Output of a DFT surrogate.

* AlNiAuSe2S2 [P-1]: ML-HSE06 estimated band gap 1.0 eV
* Mg3Yb2Ta2Mo3O20 [#15]: ML-HSE06 estimated band gap 4.2 eV
* Ni3OF5 [#2]: ML-HSE06 estimated band gap 2.6 eV
* NaMnTe2 [#119]: ML-HSE06 estimated band gap 0.0 eV
* SrGaMoO5 [#15]: ML-HSE06 estimated band gap 1.3 eV
* Na2LiGdH6 [#59]: ML-HSE06 estimated band gap 3.7 eV
* Ca3Cd3(BO3)4 [#176]: ML-HSE06 estimated band gap 4.5 eV
* Ce2TaS6 [#14]: ML-HSE06 estimated band gap 0.0 eV
* Na2PbRh2O6 [#12]: ML-HSE06 estimated band gap 2.6 eV
* Zn(OH)Cl [#186]: ML-HSE06 estimated band gap 4.9 eV
* Ba2MnScS5 [#36]: ML-HSE06 estimated band gap 0.6 eV
* CaZrTi3In14O30 [#2]: ML-HSE06 estimated band gap 3.6 eV